Q: What does ML-r2SCAN+rVV10 give for Cs₂Li₂USe₂O₈ (#15)?
A: The effective mass of holes is 19 m_0.

Q: What does ML-r2SCAN+U+rVV10 give for BaFe₂Br₈ (#12)?
A: The effective mass of holes is 3 m_0.

Task: estimate the ML-HSE06 with spin-orbit coupling where it matters, averaged at 300 K, over all directions result for ordered Mg₀.₅Zn₀.₅Se (#122).
Answer: ⟨mh*⟩ (HSE06) 0.9 m_0

Task: estimate the ML-r²SCAN result for SrYAuSe₃ (#166).
Answer: effective mass of holes 0.6 m_0

Q: What does ML-r2SCAN+U give for CaMn(CO3)2 (R-3)?
A: The effective mass of holes is 9 m_0.

Task: estimate the ML-r2SCAN+U result for CsKWF₆ (#166).
Answer: effective mass of holes 23 m_0

Task: estimate the ML-r2SCAN+rVV10 result for Pb4(CO3)Br6·H2O (P21/m).
Answer: effective mass of holes 1.6 m_0

Task: estimate the ML-r2SCAN+U result for SrLuFe₄O₇ (#4).
Answer: effective mass of holes 27 m_0

Q: What does ML-r2SCAN+U give for SrFeGaO₄ (#15)?
A: The effective mass of holes is 5 m_0.

Q: What does ML-r2SCAN+U give for SnV₂(PO₄)₃ (#5)?
A: The effective mass of holes is 14 m_0.

Task: estimate the ML-r2SCAN+rVV10 result for C₄H₂N₄S₄ (#15).
Answer: effective mass of holes 5 m_0

Task: estimate the ML-r2SCAN+rVV10 result for C14H14N2O2Te (P-1).
Answer: effective mass of holes 6 m_0